Surrogate-model predictions

{"formula": "zinc-blende InP", "sg": "F-43m", "case": "As on In's site next to C on P's site", "xc": "ML-HSE06", "binding energy of the pair in charge state -1 [eV]": 0.28}
{"formula": "diamond cubic Si", "sg": "Fd-3m", "case": "Co_i defect adjacent to the Mn_i defect", "xc": "surrogate HSE06", "remark": "shallow levels aren't counted", "location of ε(+1/0) above the valence band edge [eV]": 0.81}
{"formula": "wurtzite AlN", "case": "complex of Sn substituting for Al and a single Mn atom replacing Al at nearest-neighbour separation", "xc": "ML-HSE06", "binding energy for Mn_Al(+2) + Sn_Al(+1) → Mn_Al–Sn_Al(+3) [eV]": -1.05}
{"formula": "monoclinic HfO2", "sg": "P21/c", "case": "W on the Hf site next to W substituting for Hf", "xc": "ML-predicted HSE06", "neutral binding energy [eV]": 0.17}
{"formula": "WSe2", "sg": "P63/mmc", "case": "Fe migration by the interstitial mechanism, bulk 2H, charge +2", "xc": "ML-estimated r2SCAN", "long-range migration barrier [eV]": 0.95}
{"formula": "hafnon (HfSiO4)", "case": "Ti on Si's site next to interstitial Fe", "xc": "ML-estimated HSE06", "remark": "shallow levels aren't counted", "ε(-1/-2) above the valence band maximum [eV]": 6.39}
{"formula": "beta-Si3N4", "case": "Sr in place of one Si atom next to a vacant Si site", "xc": "ML-estimated HSE06", "fixed-charge binding energy (q = -1) [eV]": 3.46}
{"formula": "α-Al2O3", "case": "Fe on Al's site next to interstitial Mn", "xc": "ML-HSE06", "remark": "shallow levels aren't counted", "transition level above valence band (-2/-3) [eV]": 7.88}
{"formula": "monoclinic ZrO2", "case": "complex of Ga at a site normally held by Zr and Ni at an interstitial site at nearest-neighbour separation", "xc": "ML-HSE06", "binding energy of the neutral pair [eV]": 3.4}
{"formula": "wurtzite GaN", "case": "1NN complex of Ga at an interstitial site with one Hf atom in place of a host Ga atom", "xc": "ML-HSE06", "remark": "shallow levels aren't counted", "+2/0 level, VBM-referenced [eV]": 2.83}
{"formula": "β-Ga2O3", "sg": "C2/m", "case": "complex of substitutional Ba on the Ga site and Zr substituting for Ga at nearest-neighbour separation", "xc": "ML-estimated HSE06", "remark": "shallow levels aren't counted", "transition level for +2/+1 relative to the VBM [eV]": 0.65}
{"formula": "SiGe, ordered as zinc blende (the real alloy is random)", "case": "Mg in place of one Si atom paired with W on the Si site", "xc": "surrogate HSE06", "charge-conserving binding energy for Mg_Si(-2) + W_Si(+1) → Mg_Si–W_Si(-1) [eV]": 0.75}
{"formula": "wurtzite ZnO", "case": "Cu replacing a Zn atom paired with Mo replacing a Zn atom", "xc": "ML-estimated HSE06", "binding energy with the Fermi level at the valence band's top [eV]": -0.03}
{"formula": "C-type Y2O3", "case": "single Al atom replacing Y in the first coordination shell of the P_O substitutional defect", "xc": "surrogate HSE06", "remark": "shallow levels aren't counted", "+5/+3 level, VBM-referenced [eV]": 1.89}
{"formula": "InGaZnO4", "sg": "P2/m", "case": "V_O-Fe_i complex, an ordered alloy", "xc": "estimated HSE06", "remark": "shallow levels aren't counted", "thermodynamic charge transition level (+4/+3) from the valence band [eV]": 1.13}
{"formula": "Si2N2O", "sg": "Cmc21", "case": "complex of I at a site normally held by N and Ni at a site normally held by Si at nearest-neighbour separation", "xc": "ML-predicted HSE06", "binding energy for I_N(-1) + Ni_Si(-2) → I_N–Ni_Si(-3) [eV]": 1.49}